Machine-learning estimates, not calculations

1. cubic BN, K_i-Li_i pair: surrogate HSE06 fixed-charge binding energy for K_i(+1) + Li_i(+1) → K_i–Li_i(+2) -0.39 eV
2. monoclinic ZrO2, V_O defect adjacent to substitutional Fe on the Zr site: surrogate HSE06 binding energy (positive if they attract) (Fe_Zr(-2) + v_O(0) → Fe_Zr–v_O(-2)) 0.55 eV